Calculated results with some random noise added

With approximate HSE06, we obtain for Al on the Si sublattice with the H_i defect as its nearest neighbour in beta-Si3N4 [P63/m] a distance of the 0/-2 level below the conduction band of 1.77 eV. With approximate HSE06, we obtain for the Cl_O-Ge_Al complex in alpha-Al2O3 a charge transition level (0/-1) below the conduction band minimum of 0.77 eV. Calculations on C on O's site next to W on Hf's site in m-HfO2 with approximate HSE06 (remark: C_O–W_Hf(+5) has rearranged away from the named sites; the host may rearrange around C_O–W_Hf(+4); C_O–W_Hf can rearrange into a lower defect) yield an energy of the +5/+4 transition below the conduction band bottom of 3.13 eV. With approximate HSE06, we obtain for F occupying one O site immediately neighbouring N at a site normally held by O in β-Ga2O3 a +2/+1 thermodynamic level below the CBM of 2.87 eV.